Compound & Space group & Case & Functional & Result \\
\hline
CsPaAs3N7 & Imm2 & at 300 K & ML-r2SCAN & isotopically pure lattice thermal conductivity 5 W/(m K) \\
trigonal ZnCa3Ge5O14 & P321, No. 150 & evaluated at temperature T = 300 K & ML-r2SCAN & isotopically pure lattice thermal conductivity 1.3 W/(m K) \\
monoclinic W3TiRb2O12 & C2, No. 5 & temperature: 300 & ML-r2SCAN & mean lattice thermal conductivity with one isotope of each element at 300 K by the Boltzmann equation in r2SCAN 1.4 W/(m K) \\
orthorhombic CrInS3 & Pnma, No. 62 & evaluated at temperature T = 300 K & ML-r2SCAN+rVV10 & isotopically pure lattice thermal conductivity 9 W/(m K) \\
orthorhombic InMnYO5 & Pbam, No. 55 & evaluated at temperature T = 300 K & ML-r2SCAN+U & isotopically pure lattice thermal conductivity 6 W/(m K) \\
monoclinic AlNaTe2 & C2, No. 5 & - & ML-r2SCAN+rVV10 & mean lattice thermal conductivity with one isotope of each element at 300 K by the Boltzmann equation in r2SCAN 0.7 W/(m K) \\
InAlTiO5 & Pnma & temperature: 300 & ML-r2SCAN & mean lattice thermal conductivity with one isotope of each element at 300 K by the Boltzmann equation in r2SCAN 7 W/(m K) \\
monoclinic WCeCsS4 & P21, No. 4 & evaluated at temperature T = 300 K & ML-r2SCAN+rVV10 & isotopically pure lattice thermal conductivity 1.1 W/(m K) \\
MgTe3 & C2/c & temperature: 300 & ML-r2SCAN+rVV10 & mean lattice thermal conductivity with one isotope of each element at 300 K by the Boltzmann equation in r2SCAN 1.4 W/(m K) \\
trigonal V2UO6 & P-31m, No. 162 & evaluated at temperature T = 300 K & ML-r2SCAN & isotopically pure lattice thermal conductivity 11 W/(m K) \\
trigonal Th4Y2CaSe12 & P-31m, No. 162 & evaluated at temperature T = 300 K & ML-r2SCAN+rVV10 & isotopically pure lattice thermal conductivity 2.7 W/(m K) \\
triclinic Ga2PbS4 & P1, No. 1 & - & ML-r2SCAN & mean lattice thermal conductivity with one isotope of each element at 300 K by the Boltzmann equation in r2SCAN 0.8 W/(m K) \\